Machine-learning estimates, not calculations

| formula | space group | system | functional | migration barrier [eV] |
|---|---|---|---|---|
| HfO2 | P21/c, no. 14 | Fe diffusing interstitially, monoclinic, charge state +1 | surrogate HSE | 2.97 |
| TiO2 | I41/amd, no. 141 | Ti-vacancy-assisted migration of Ti-site Be, anatase, charge state -6 | surrogate HSE | 1.93 |